Estimates for ideal, clean interfaces

Compound & Functional & Remark & Ideal work of separation [J/m²] \\
\hline
cubic LaMg$_{3}$(111) with an orthorhombic TaNi$_{3}$(100) overlayer & estimated r2SCAN+rVV10 & - & 3.05 \\
cubic TaC(100) with a cubic Pt(111) overlayer & estimated r2SCAN+rVV10 & - & 3.3 \\
rhombohedral RbNdSe$_{2}$(10$\bar{1}$4) with an orthorhombic Sr$_{2}$PdO$_{3}$(001) overlayer & estimated r2SCAN+rVV10 & - & 0.57 \\
cubic ScAuSn(110) with a hexagonal Pt$_{2}$Ge(11$\bar{2}$1) overlayer & estimated r2SCAN+rVV10 & this method failed a lab check: work of separation & 2.82 \\
rhombohedral CaPdF$_{6}$(01$\bar{1}$2) with an orthorhombic Ta$_{3}$S$_{2}$(010) overlayer & estimated r2SCAN+rVV10 & this method failed a lab check: work of separation & 0.53 \\
orthorhombic OsP$_{2}$(001) with an orthorhombic SrCaGe(101) overlayer & estimated r2SCAN+rVV10 & - & 2.29 \\
Cu(001)/LaScO$_{3}$(100) interface & estimated r2SCAN+rVV10 & this method failed a lab check: a work of adhesion's change between two substrates & 1.23 \\
tetragonal FePd(001) with a cubic HfIr$_{3}$(110) overlayer & estimated r2SCAN+rVV10 & - & 6.05 \\
Pm-3m NdB6(111) on Amm2 BaTiO3(010) & estimated r2SCAN+rVV10 & this method failed a lab check: work of separation & 1.16 \\
orthorhombic Y$_{3}$Ge$_{5}$(011) with a cubic TaC(100) overlayer & estimated r2SCAN+rVV10 & - & 1.48 \\
trigonal PtS$_{2}$(0001) with a hexagonal K$_{3}$Bi(10$\bar{1}$1) overlayer & estimated r2SCAN+rVV10 & - & 0.6 \\
hexagonal CuAlO$_{2}$(11$\bar{2}$0) with a cubic Pd(111) overlayer & estimated r2SCAN+rVV10 & this method failed a lab check: work of separation & 1.68 \\
Cu(001)/Al-terminated Ti$_{2}$AlC(0001) interface & estimated r2SCAN+rVV10 & this method has passed no lab check, and failed one on pairs that react & 3.36 \\
F-43m InP(110) on F-43m AlSb(100) & estimated r2SCAN+rVV10 & - & 1.22 \\
trigonal ZrS$_{2}$(0001) with a cubic TmIn$_{3}$(111) overlayer & estimated r2SCAN+rVV10 & this method failed a lab check: work of separation & 0.95 \\
orthorhombic TiGe$_{2}$(010) with a cubic MgPd(110) overlayer & estimated r2SCAN+rVV10 & - & 2.02 \\